Rough figures, taken from calculations and perturbed at random.

[approximate r2SCAN] The impurity segregation energy (interface minus bulk In₀.₂₅Ga₀.₇₅As) for F_i at the In₀.₂₅Ga₀.₇₅As/GaAs(001) heterointerface (sheet concentration of 1.56×10¹⁴ atoms/cm²) is about 0.0 eV.
For Al substituting for Ge or Si at the Si₀.₅Ge₀.₅/Si(111) heterointerface (sheet concentration of 0.65×10¹⁴ atoms/cm²) (remark: the alloy is an ordered stand-in), we find the approximate r2SCAN energy of segregation from the silicon interior to the interface to be about -0.27 eV.
Result for the F interstitial at the interface between the Si layer and the underlying Si₀.₇₅Ge₀.₂₅(001) (sheet concentration of 0.83×10¹⁴ atoms/cm²) (remark: the alloy is an ordered stand-in), approximate r2SCAN level, impurity segregation energy (interface minus bulk Si₀.₇₅Ge₀.₂₅): about -0.01 eV.
Approximate r2SCAN impurity segregation energy (interface minus bulk Si₀.₅Ge₀.₅) for Sn substituting for Ge or Si at the Si₀.₅Ge₀.₅/Si(001) heterointerface (sheet concentration of 1.69×10¹⁴ atoms/cm²) (remark: the alloy is an ordered stand-in): about 0.01 eV.
